formula	symmetry	system	functional	E_vac − E_VBM [eV]
Ba2 Na1 Nb5 O15	P4bm	(110)-oriented surface	ML-DFT (PBEsol)	5.9